Approximate values from a learned model for possibly hypothetical materials.

Q: What does ML-DFT-r2SCAN give for the erbium platinum silicide ErPtSi₂ (Pnma)?
A: The ε2^inter(1.25 eV) is 17.7.

Q: What does ML-DFT-r2SCAN give for LaSrZnGe (F-43m)?
A: The ε2^inter(1.25 eV) is 20.0.

Q: What does ML-DFT-r2SCAN give for the La-Pd-Ag compound La₂PdAg (Amm2)?
A: The ε2^inter(1.25 eV) is 21.1.

Q: What does ML-DFT-r2SCAN give for the lanthanum cobalt germanide La₂CoGe₈ (P-6m2)?
A: The ε2^inter(1.25 eV) is 42.6.

Task: estimate the ML-DFT-r2SCAN result for YCSn₃ (Pmn2₁).
Answer: ε2^inter(1.25 eV) 27.7

Q: What does ML-DFT-r2SCAN give for the strontium copper arsenide SrCu₄As₃ (P4/mmm)?
A: The ε2^inter(1.25 eV) is 12.2.

Q: What does ML-DFT-r2SCAN give for the Ba-Mg-Pt-Ni compound BaMg₂PtNi (P4/mmm)?
A: The ε2^inter(1.25 eV) is 15.9.

Task: estimate the ML-DFT-r2SCAN result for the Ti-Pd compound Ti₂Pd₃ (Cmcm).
Answer: ε2^inter(1.25 eV) 21.8

Q: What does ML-DFT-r2SCAN give for the Sr-Mg-In compound SrMg₉In₃ (C2/m)?
A: The ε2^inter(1.25 eV) is 46.4.

Task: estimate the ML-DFT-r2SCAN result for the Ru-Au-Al compound Ru₂Au₂Al (Cmmm).
Answer: ε2^inter(1.25 eV) 41.5

Q: What does ML-DFT-r2SCAN give for the strontium manganese carbide SrMnC (P4₂/mmc)?
A: The ε2^inter(1.25 eV) is 15.0.

Q: What does ML-DFT-r2SCAN give for HfTiCSe (P-6m2)?
A: The ε2^inter(1.25 eV) is 28.1.

Q: What does ML-DFT-r2SCAN give for Pt₆Ge₂Sb (C2/m)?
A: The ε2^inter(1.25 eV) is 33.7.

Q: What does ML-DFT-r2SCAN give for the La-Rh-In compound LaRhIn₂ (R-3m)?
A: The ε2^inter(1.25 eV) is 21.8.

Task: estimate the ML-DFT-r2SCAN result for the Mg-Cu-Al compound Mg₄Cu₃Al (R-3m).
Answer: ε2^inter(1.25 eV) 31.5

Task: estimate the ML-DFT-r2SCAN result for the Ca-Cr-Ga-Pt compound CaCrGa₂Pt₅ (C2/m).
Answer: ε2^inter(1.25 eV) 35.0

Q: What does ML-DFT-r2SCAN give for LaIrGe2 (Pnma)?
A: The ε2^inter(1.25 eV) is 19.5.

Q: What does ML-DFT-r2SCAN give for the terbium yttrium aluminum phosphide Tb₂Y₄Al₉P₃ (Pmm2)?
A: The ε2^inter(1.25 eV) is 27.3.

Task: estimate the ML-DFT-r2SCAN result for the Zr-Mg compound Zr₂Mg₃ (Cmcm).
Answer: ε2^inter(1.25 eV) 37.2

Q: What does ML-DFT-r2SCAN give for the Rh-Pt-In compound Rh₄PtIn₅ (P4/mmm)?
A: The ε2^inter(1.25 eV) is 15.9.

Q: What does ML-DFT-r2SCAN give for the lithium lanthanum germanide Li₈La₇Ge₁₀ (Cmmm)?
A: The ε2^inter(1.25 eV) is 14.9.

Task: estimate the ML-DFT-r2SCAN result for the Pt-Ag-Sc compound PtAg₂Sc₅ (I4/mmm).
Answer: ε2^inter(1.25 eV) 25.5

Q: What does ML-DFT-r2SCAN give for the strontium scandium oxide Sr₂Sc₃O₆ (C2/m)?
A: The ε2^inter(1.25 eV) is 0.60.

Task: estimate the ML-DFT-r2SCAN result for SiMgPd₂B₂ (I-4).
Answer: ε2^inter(1.25 eV) 22.0